These calculated values have been blurred a little, so none is exact

When the Au$_\text{Si}$–H$_\text{i}$ pair in Si-I is calculated with approximate HSE06, the pair binding energy (positive = bound) for neutral pair from neutral constituents is 1.67 eV.

When the Mg$_\text{Al}$–V$_\text{Al}$ pair in rhombohedral perovskite LaAlO$_3$ is calculated with approximate HSE06 (remark: the host may rearrange around Mg_Al–v_Al(+2); the host may rearrange around Mg_Al–v_Al(0)), the (2+/0) thermodynamic transition level below the conduction band edge is 5.03 eV.

We ran approximate HSE06 on Ti on Si's site next to a vacancy of N in β-Si3N4 (P63/m) and found that its pair binding energy (positive = bound) for neutral pair from neutral constituents is 1.72 eV.

When the Ag$_\text{Cd}$–P$_\text{Te}$ pair in zincblende CdTe is calculated with approximate HSE06 (remark: the host may rearrange around Ag_Cd–P_Te(0)), the (2+/0) thermodynamic transition level below the conduction band edge is 1.47 eV.